| Crystal | Space group | Method | Debye temperature of the mean phonon frequency [K] |
|---|---|---|---|
| lithium iron tungsten oxide (LiFeW2O8) | #13 | ML-r2SCAN meta-GGA | 754 |
| CaGaCuBIO8 | #2 | ML-r²SCAN+rVV10 | 810 |
| Ba3Bi2O7 | I4/mmm | ML-r2SCAN meta-GGA | 415 |
| potassium aluminum selenide (K3AlSe3) | #12 | ML-r²SCAN+rVV10 | 272 |
| strontium silver selenide (SrAg2Se2) | #141 | ML-r²SCAN+rVV10 | 205 |
| tantalum germanide (TaGe) | #198 | ML-r2SCAN meta-GGA | 313 |
| BaY3GaSe4O4 | Pmc21 | ML-r2SCAN meta-GGA | 428 |
| Hf6Tl2NiAgBrCl18 | #107 | ML-r2SCAN meta-GGA | 292 |
| Al2Ga2Se3O3 | #146 | ML-r2SCAN meta-GGA | 576 |
| strontium yttrium osmium oxide (Sr2YOsO6) | #14 | ML-r2SCAN meta-GGA | 588 |
| RbAsBr6 | #148 | ML-r2SCAN meta-GGA | 199 |
| CuGeTe3 | P21/m | ML-r²SCAN+rVV10 | 222 |
| Pb3(VO4)2 | C2/c | ML-r2SCAN meta-GGA | 605 |
| Ga5O6(BO3) | #36 | ML-r2SCAN meta-GGA | 852 |
| MnSb2Te4 (manganese antimony telluride) | #12 | ML-r²SCAN+rVV10 | 188 |
| SrZn(UO4)2 | R-3 | ML-r2SCAN meta-GGA | 592 |